Calculated results with some random noise added

| Crystal | Space group | Case | Functional | Remark | Result |
|---|---|---|---|---|---|
| 4H-silicon carbide | - | defect pair of a germanium dopant on a silicon site and a vanadium dopant on a silicon site | approximate HSE06 hybrid DFT | - | E_bind (isolated defects minus complex) for (Ge(Si)-vanadium(Si))⁺ formed from Ge(Si)⁰ + vanadium(Si)⁺ 0.01 eV |
| ferroelectric orthorhombic HfO2 | - | C on O's site next to Sr on Hf's site | approximate HSE06 | - | energy of the 0/-1 transition above the valence band top 3.66 eV |
| La2O3 | - | Ta(i)(+2), hexagonal, unpaired electrons: 3 | approximate r2SCAN | - | rate-limiting migration barrier (within the (0 0 1) plane) 1.98 eV |
| Hf0.5Zr0.5O2 in hafnia's polar orthorhombic form, with Hf and Zr in alternate (001) planes | - | Ta_Hf substitutional defect as a nearest neighbour of La on the Hf sublattice | approximate HSE06 | some electrons of La_Hf–Ta_Hf(-3) may be the host's own | E(-2/-3) − E_VBM 5.24 eV |
| β-Si3N4 | - | C on N's site next to Mg on Si's site | approximate HSE06 | C_N–Mg_Si can rearrange into a lower defect | E_C − ε(-1/-2) 3.02 eV |
| alpha-Al2O3 | - | La_Al-V_O complex | approximate HSE06 | - | binding energy (positive if they attract) (La_Al(0) + v_O(-2) → La_Al–v_O(-2)) 2.6 eV |
| AlN | P63mc | Sc_Al with a neighbouring V_Al, q = -3, wurtzite | approximate r2SCAN | - | diffusion barrier (within the (0 0 1) plane) 2.63 eV |
| germanium | - | nearest-neighbor pair of Sb at a Ge site and Al substituting for Ge | approximate HSE06 | - | binding energy (positive if they attract) (between neutral defects) 1.5 eV |
| α-GaN | - | B on Ga's site next to Ge on Ga's site | approximate HSE06 | - | defect-pair binding energy for B_Ga(0) + Ge_Ga(+1) → B_Ga–Ge_Ga(+1) -0.14 eV |
| zinc-blende GaAs | F-43m | S replacing an As atom next to a Ga vacancy | approximate HSE06 | - | distance of the -1/-2 level below the conduction band 0.26 eV |
| cubic BN | - | nearest-neighbor pair of Mg in place of one B atom and Be on the B site | approximate HSE06 | - | -1/-2 transition level relative to the CBM (downward) 3.97 eV |
| m-ZrO2 | - | one Ta atom in place of a host Zr atom and La occupying one Zr site on neighbouring sites | approximate HSE06 | the host may rearrange around La_Zr–Ta_Zr(+2) | ε(+2/+1) above the valence band maximum 0.46 eV |